At the ML-r2SCAN meta-GGA level, Ba3UO6 in P21/c shows a hole Fröhlich parameter α_h of 5.4.
At the ML-r²SCAN+rVV10 and r²SCAN level, C5H8MgNO4 in P1 shows a hole Fröhlich parameter α_h of 8.2.
According to ML-r²SCAN+rVV10 and r²SCAN, tetragonal B2SeS4 in I4/m, No. 87 has a hole Fröhlich parameter α_h of 0.55.
According to ML-r2SCAN meta-GGA, BaPr2Hf3O10 in Cmcm has a hole Fröhlich parameter α_h of 5.6.
According to ML-r²SCAN+rVV10 and r²SCAN, monoclinic SrAgBiTe3 in P2_1/m, No. 11 has a hole Fröhlich parameter α_h of 1.92.
At the ML-r2SCAN meta-GGA level, tetragonal RaAgAlF6 in P4_2nm, No. 102 shows a hole Fröhlich parameter α_h of 17.8.
According to ML-r2SCAN meta-GGA, monoclinic Hf4MgO9 in P2/c, No. 13 has a hole Fröhlich parameter α_h of 4.8.
According to ML-r2SCAN meta-GGA, tetragonal PtC2O4 in I-42d, No. 122 has a hole Fröhlich parameter α_h of 2.09.
At the ML-r2SCAN meta-GGA level, monoclinic SeO3 in Pc, No. 7 shows a hole Fröhlich parameter α_h of 7.2.
At the ML-r²SCAN+rVV10 and r²SCAN level, monoclinic Ca2GeTeS2 in Pc, No. 7 shows a hole Fröhlich parameter α_h of 1.51.
At the ML-r2SCAN meta-GGA level, orthorhombic ScGaS3 in Pnma, No. 62 shows a hole Fröhlich parameter α_h of 1.66.
At the ML-r²SCAN+rVV10 and r²SCAN level, triclinic Zn4CoAgTe4S2 in P-1, No. 2 shows a hole Fröhlich parameter α_h of 0.57.
According to ML-r²SCAN+rVV10 and r²SCAN, monoclinic KCu3S2 in C2/m, No. 12 has a hole Fröhlich parameter α_h of 1.81.
According to ML-r²SCAN+rVV10 and r²SCAN, orthorhombic Bi4Se3Te3 in Pmc2_1, No. 26 has a hole Fröhlich parameter α_h of 0.86.
At the ML-r2SCAN meta-GGA level, monoclinic Tb4SbAsO3 in C2/m, No. 12 shows a hole Fröhlich parameter α_h of 1.17.
At the ML-r²SCAN+rVV10 and r²SCAN level, monoclinic Rb3KAg2As2 in Pm, No. 6 shows a hole Fröhlich parameter α_h of 3.3.